Estimated by a model fitted to DFT

Q: What does ML-r2SCAN+rVV10 give for orthorhombic YGe(010) grown on orthorhombic CuTe(001)?
A: The ideal work of separation (W_sep) is 1.2 J/m2.

Task: estimate the ML-r2SCAN+rVV10 result for tetragonal NbGa₃(101) grown on trigonal Te(101̄0) (remark: this method failed a lab check: work of separation).
Answer: ideal work of separation (W_sep) 1.6 J/m2

Q: What does ML-r2SCAN+rVV10 give for hexagonal CdS(0001)A grown on cubic LiI(111)?
A: The ideal work of separation (W_sep) is 0.9 J/m2.

Task: estimate the ML-r2SCAN+rVV10 result for cubic PaIr₃(100) grown on orthorhombic Bi₂Al₄O₉(001) (remark: this method failed a lab check: work of separation).
Answer: ideal work of separation (W_sep) 1.9 J/m2

Task: estimate the ML-r2SCAN+rVV10 result for cubic Au(110) grown on hexagonal NbAu₂(112̄0).
Answer: ideal work of separation (W_sep) 2.9 J/m2

Q: What does ML-r2SCAN+rVV10 give for tetragonal TiAl(101) grown on rhombohedral Ba₃P₂O₈(0001) (remark: this method failed a lab check: work of separation)?
A: The ideal work of separation (W_sep) is 0.7 J/m2.

Task: estimate the ML-r2SCAN+rVV10 result for cubic PrMg₂(110) grown on tetragonal ZnSnSb₂(110) (remark: this method failed a lab check: work of separation).
Answer: ideal work of separation (W_sep) 2 J/m2

Task: estimate the ML-r2SCAN+rVV10 result for hexagonal HfB₂(0001) grown on hexagonal Tm(0001).
Answer: ideal work of separation (W_sep) 5.1 J/m2

Task: estimate the ML-r2SCAN+rVV10 result for hexagonal Zr₃Al₃C₅(0001) grown on orthorhombic YGe₃(001).
Answer: ideal work of separation (W_sep) 2.2 J/m2

Task: estimate the ML-r2SCAN+rVV10 result for orthorhombic Ga(111) grown on rhombohedral GeTe(112̄0) (remark: this method failed a lab check: work of separation).
Answer: ideal work of separation (W_sep) 1 J/m2

Q: What does ML-r2SCAN+rVV10 give for orthorhombic MoGe₂(001) grown on rhombohedral KTbS₂(0001) (remark: this method failed a lab check: work of separation)?
A: The ideal work of separation (W_sep) is 0.4 J/m2.

Q: What does ML-r2SCAN+rVV10 give for tetragonal Co₂B(211) grown on orthorhombic NiB(111)?
A: The ideal work of separation (W_sep) is 4.4 J/m2.

Task: estimate the ML-r2SCAN+rVV10 result for monoclinic NbAs₂(201̄) grown on rhombohedral Ni₃C(101̄4).
Answer: ideal work of separation (W_sep) 3.3 J/m2

Q: What does ML-r2SCAN+rVV10 give for monoclinic ZrTe₃(001) grown on cubic SrTl(111)?
A: The ideal work of separation (W_sep) is 1.1 J/m2.

Q: What does ML-r2SCAN+rVV10 give for orthorhombic LaOS(201) grown on rhombohedral Tl₂O(0001)?
A: The ideal work of separation (W_sep) is 0.4 J/m2.

Q: What does ML-r2SCAN+rVV10 give for Fm-3m CoSi2(111) on Pna21 MgSiN2(100) (remark: this method failed a lab check: work of separation)?
A: The ideal work of separation (W_sep) is 2 J/m2.

Task: estimate the ML-r2SCAN+rVV10 result for Fd-3m Si(111) on Pnnm InS(010).
Answer: ideal work of separation (W_sep) 1.9 J/m2

Task: estimate the ML-r2SCAN+rVV10 result for hexagonal AlB₂(0001) grown on rhombohedral RbPrSe₂(0001) (remark: this method failed a lab check: work of separation).
Answer: ideal work of separation (W_sep) 0.4 J/m2

Q: What does ML-r2SCAN+rVV10 give for hexagonal FeSn(101̄0) grown on orthorhombic PtGe(101)?
A: The ideal work of separation (W_sep) is 1.9 J/m2.

Q: What does ML-r2SCAN+rVV10 give for tetragonal MnF₂(110) grown on cubic CsPbF₃(110)?
A: The ideal work of separation (W_sep) is 0.7 J/m2.

Task: estimate the ML-r2SCAN+rVV10 result for cubic BaSnO₃(110) grown on cubic Ge(100).
Answer: ideal work of separation (W_sep) 1.6 J/m2

Task: estimate the ML-r2SCAN+rVV10 result for hexagonal MoP(0001) grown on trigonal IrGe₄(0001).
Answer: ideal work of separation (W_sep) 4 J/m2

Task: estimate the ML-r2SCAN+rVV10 result for cubic TiRu(100) grown on tetragonal MgH₂(100) (remark: this method failed a lab check: work of separation).
Answer: ideal work of separation (W_sep) 2.8 J/m2

Q: What does ML-r2SCAN+rVV10 give for hexagonal LiPd(101̄1) grown on cubic ScPt₃(111)?
A: The ideal work of separation (W_sep) is 3.1 J/m2.

Task: estimate the ML-r2SCAN+rVV10 result for hexagonal Sc₅Si₃(0001) grown on cubic InTe(111).
Answer: ideal work of separation (W_sep) 2.6 J/m2

Task: estimate the ML-r2SCAN+rVV10 result for cubic Co₂MnSn(110) grown on tetragonal Mo₅Ge₃(110).
Answer: ideal work of separation (W_sep) 3.7 J/m2

Q: What does ML-r2SCAN+rVV10 give for cubic La(100) grown on tetragonal HfO₂(101) (remark: this method failed a lab check: work of separation)?
A: The ideal work of separation (W_sep) is 1.6 J/m2.

Task: estimate the ML-r2SCAN+rVV10 result for rhombohedral Bi₃Se₄(0001) grown on monoclinic Cu₂SiS₃(010) (remark: this method failed a lab check: work of separation).
Answer: ideal work of separation (W_sep) 0.3 J/m2

Task: estimate the ML-r2SCAN+rVV10 result for orthorhombic Ag₂SO₄(011) grown on orthorhombic Sr₂Ta₂O₇(010).
Answer: ideal work of separation (W_sep) 1 J/m2

Q: What does ML-r2SCAN+rVV10 give for tetragonal Pd₄S(100) grown on orthorhombic FeP₂(001) (remark: this method failed a lab check: work of separation)?
A: The ideal work of separation (W_sep) is 3.8 J/m2.

Q: What does ML-r2SCAN+rVV10 give for hexagonal WC(101̄0) grown on tetragonal AlInAs₂(112) [zincblende (110)] (remark: this method failed a lab check: work of separation)?
A: The ideal work of separation (W_sep) is 1.7 J/m2.

Q: What does ML-r2SCAN+rVV10 give for cubic HfB₁₂(111) grown on cubic PbSe(111) (remark: this method failed a lab check: work of separation)?
A: The ideal work of separation (W_sep) is 0.7 J/m2.